Estimated by a model fitted to DFT

Compound	Theory	Remark	Work of separation [J/m²]
Y(0001) deposited on Sn-terminated Zr₂SnC(0001)	estimated r2SCAN+rVV10	this method has passed no lab check, and failed one on pairs that react	3
Rb₂TeCl₆(100) [Fm3̄m]/Sr₃BiN(100) [Pm3̄m] junction	estimated r2SCAN+rVV10	-	0.5